Surrogate-model predictions

α-quartz SiO2, N interstitial in the first coordination shell of the Zn_Si substitutional defect by estimated HSE06 (remark: shallow levels aren't counted) → transition level above valence band (-1/-2) 5.61 eV
monoclinic HfO2, La_Hf substitutional defect and B at a site normally held by Hf on neighbouring sites by ML-HSE06 → binding energy at E_F = mid-gap 0.7 eV
α-Al2O3 in R-3c, Ga_Al-La_Al pair by surrogate HSE06 (remark: shallow levels aren't counted) → ε(0/-2) measured down from the conduction band edge 0.79 eV
InGaZnO4 in P2/m, Ta substituting for Ga and the O_Ga substitutional defect on neighbouring sites, an ordered alloy by ML-estimated HSE06 → complex binding energy, O_Ga(-1) + Ta_Ga(+2) → O_Ga–Ta_Ga(+1) 1.52 eV
wurtzite AlN in P63mc, single N vacancy immediately neighbouring interstitial Cl by ML-estimated HSE06 (remark: shallow levels aren't counted) → transition level above valence band (+2/+1) 2.2 eV
3C-SiC in F-43m, first-neighbour pair formed by one Pd atom in place of a host C atom and one P atom in place of a host Si atom by ML-HSE06 (remark: shallow levels aren't counted) → transition level above valence band (+1/0) 0.99 eV
wurtzite GaN in P63mc, one Be atom in place of a host Ga atom paired with Se at a site normally held by N at nearest-neighbour distance by ML-predicted HSE06 → binding energy with pair and constituents neutral 4.03 eV
SrTiO3, Ge(i) in charge state +2, tetragonal by surrogate r2SCAN → long-range migration barrier 1.02 eV
hexagonal La2O3, complex of an interstitial H atom and Ca on the La sublattice at nearest-neighbour separation by ML-predicted HSE06 (remark: shallow levels aren't counted) → energy of the +1/0 transition above the valence band top 0.61 eV
anatase TiO2, B on Ti's site next to interstitial Cl by ML-HSE06 → binding energy in the neutral charge state 2.79 eV
β-Si3N4 in P63/m, complex of one Fe atom in an interstitial position and one O atom in place of a host N atom at nearest-neighbour separation by ML-HSE06 → charge-conserving binding energy for O_N(-1) + Fe_i(0) → O_N–Fe_i(-1) 1.24 eV
SiGe, ordered as zinc blende (the real alloy is random), one Ga atom in place of a host Si atom paired with interstitial N at nearest-neighbour distance by ML-HSE06 → binding energy (positive if they attract) (Ga_Si(-1) + N_i(+1) → Ga_Si–N_i(0)) 0.55 eV
C in Fd-3m, As interstitial carrying total charge +1, diamond-cubic by estimated r2SCAN → migration enthalpy 4.59 eV
YOF in R-3m, Hf interstitial [+4], rhombohedral by ML-predicted r2SCAN → migration barrier 2.43 eV
Si2N2O (disilicon dinitride oxide) in Cmc21, orthorhombic, defect pair of a P-for-Si substitution and vanadium at an interstitial site by estimated HSE06 hybrid DFT → binding energy of the complex for Fermi energy at the valence band edge (positive = bound) -1.85 eV
bixbyite In2O3, As on In's site next to Ti on In's site by ML-estimated HSE06 → complex binding energy, As_In(0) + Ti_In(+1) → As_In–Ti_In(+1) 0.24 eV
GaSb in F-43m, mobile interstitial Ru carrying total charge 0, zinc-blende by ML-predicted r2SCAN → hopping barrier for long-range diffusion 0.7 eV
monoclinic ZrO2 in P21/c, Si on Zr's site next to W on Zr's site by surrogate HSE06 (remark: shallow levels aren't counted) → location of ε(+2/+1) above the valence band edge 3.24 eV
α-BeO, substitutional Hf on the Be sublattice beside As replacing a Be atom by estimated HSE06 (remark: shallow levels aren't counted) → +1/0 ionization level above the VBM 6.83 eV
TiSi2 in Fddd, S_Ti + V_Ti complex, C54 by surrogate r2SCAN → kinetic barrier to long-range diffusion 4.05 eV
ZnTe in F-43m, S migration by the vacancy mechanism, zinc-blende, on Te's site, paired with a vacancy of Te, charge +2 by estimated r2SCAN → kinetic barrier to long-range diffusion 1.43 eV
zinc-blende GaAs, Sb_Ga substitutional defect next to Be at an interstitial site by estimated HSE06 → charge-conserving binding energy for Sb_Ga(+2) + Be_i(0) → Sb_Ga–Be_i(+2) 0.39 eV
rhombohedral LaAlO3 in R-3c, 1NN complex of a single Ca atom replacing La with In substituting for Al by surrogate HSE06 → association energy for Ca_La(0) + In_Al(+1) → Ca_La–In_Al(+1) 0.36 eV
hafnon, HfSiO4, complex of a Sc atom occupying a Hf site and a H interstitial by ML-HSE06 → energy released by the reaction Sc_Hf(0) + H_i(+1) → Sc_Hf–H_i(+1) 0.31 eV